Formula & Space group & Functional & Reflectance (450 nm) [%] \\
\hline
ZnMn & No. 198 & ML-r2SCAN & 50.4 \\
Ca2LaIn9 & No. 123 & ML-r2SCAN & 75.0 \\
TaNb7Al2As8S14 & P-6m2 & ML-r2SCAN & 39.1 \\
La2RhPdZn & No. 11 & ML-r2SCAN & 49.6 \\
Zr5Mn5Cu3Pt5Rh2 & No. 123 & ML-r2SCAN & 50.8 \\
LaPd7Sc2 & I4/mmm & ML-r2SCAN & 53.1 \\
Pr12TlGa3Ni3 & No. 65 & ML-r2SCAN & 52.9 \\
Ca2Ni4GaGe3 & No. 115 & ML-r2SCAN & 47.2 \\